None of the values below was calculated or measured; each is a machine-learned estimate of what the named method would yield. Some random noise has been added.

Our surrogate DFT (r2SCAN) estimate of the energy of segregation (dopant at the optimal interface site minus dopant in the semiconductor) for an extra Mn atom between lattice sites placed at the ScCo-on-silicon(110) interface (remark: an idealized interface) is -1.43 eV.
For the solute segregation energy (energy with the dopant at its preferred interface site less that with it in the semiconductor) of the Co_i defect at the plane of contact between Lu<sub>3</sub>Si<sub>5</sub> and germanium(110) (remark: an idealized interface), surrogate DFT (r2SCAN) yields -1.70 eV.
Within the surrogate DFT (r2SCAN) approximation, the segregation energy (energy change on moving the dopant from inside the semiconductor to its most stable interface site) for a single Al atom replacing Si at the interface of silicon(001) with an overlayer of amorphous Zn<sub>0.7</sub>Zr<sub>0.3</sub>O<sub>1.3</sub> (remark: an idealized interface; a learned potential made the glass) takes the value -1.1 eV.
System: one vanadium atom in an interstitial position at the interface that silicon(111) forms with titanium digermanide (remark: an idealized interface); functional: surrogate DFT (r2SCAN); segregation energy (final minus initial energy as the dopant leaves the semiconductor interior for the best interface site): about -2.2 eV.
With surrogate DFT (r2SCAN), the segregation energy per atom (most stable interface position minus a position inside the semiconductor) for the HfGe/silicon(001) heterointerface hosting substitutional Te (remark: an idealized interface) is about -2.2 eV.
System: the P_Ge substitutional defect at the plane of contact between Ti<sub>2</sub>Pd and germanium(111) (remark: an idealized interface); functional: surrogate DFT (r2SCAN); segregation energy per dopant atom: -1.6 eV.
The surrogate DFT (r2SCAN) data give the interfacial segregation energy (energy at the preferred interface site, taking the semiconductor interior as zero) for an interstitial N atom at the plane of contact between TiPdGe (relaxed from COD 8102974) and silicon(001) (remark: an idealized interface) as -1.8 eV.
The surrogate DFT (r2SCAN) functional places the bulk-to-interface transfer energy (dopant energy at the best interface site minus that in the semiconductor) for the Zn_Si substitutional defect at the PdIn (CsCl type)/SiGe(001) interface (remark: an idealized interface) at -1.0 eV.
For a system consisting of an interface between TaPd<sub>3</sub> and germanium(001) containing the Pd_i defect (remark: an idealized interface), the surrogate DFT (r2SCAN) segregation energy is -1.5 eV.
For the segregation energy (negative when the best interface site is more stable than a site inside the semiconductor) for the AuGa/germanium(110) heterointerface hosting C occupying one Ge site (remark: an idealized interface), the surrogate DFT (r2SCAN) value is -0.6 eV.
